1. amorphous Si44Hf37Mg19 oxynitride with 30% N: ML-r2SCAN+rVV10 (remark: a learned potential made the glass) Young's modulus 134 GPa